Compound & Space group & Theory & Room-temperature resistivity [μΩ cm] \\
\hline
Co4 Ga3 Mg2 Mn1 Pb1 & Pm & ML-r2SCAN & 49 \\
Ag1 Rh5 S8 & F-43m & ML-r2SCAN & 155 \\
Hg1 Tl1 Tm1 & P63mc & ML-PBEsol & 37.9 \\
Ta3 W1 Zr2 & R-3m & ML-r2SCAN & 56 \\
Er2Cu3Si & Pmm2 & ML-r2SCAN & 29.0 \\
UGa5Fe8Co3 & P-43m & ML-r2SCAN & 46.4 \\
Ga3 Nb5 & I4/mcm & ML-PBEsol + spin-orbit coupling & 59 \\
Al9 Mg6 Nd2 Pd1 & P4/nmm & ML-r2SCAN & 23.9 \\